| Formula | Symmetry | Theory | Estimated E_gap [eV] |
|---|---|---|---|
| triclinic LaIn₅CuGe₄IrRh₅ | P1 | ML-DFT (r2SCAN) | 0.00 |
| monoclinic Yb₄O₄(BO₃)Cl | P2₁/c | ML-DFT (r2SCAN) | 0.45 |
| trigonal Sr₄Ni₃O₉ | P321 | ML-DFT (r2SCAN) | 1.19 |
| tetragonal ordered CdTe₀.₅S₀.₅ | I-42d | ML-rev-vdW-DF2 | 0.67 |
| cubic ordered Sr₀.₅Ca₀.₅Pd₂ | F-43m | ML-r2SCAN+rVV10 | 0.00 |
| triclinic BiRhTi₄Sn₁₄O₄₀ | P-1 | ML-r2SCAN+rVV10 | 0.72 |
| cubic Ta₆AlAu | Pm-3 | ML-DFT (r2SCAN) | 0.00 |
| tetragonal ordered RbKSe₀.₅S₀.₅ | P4mm | ML-r2SCAN+rVV10 | 2.53 |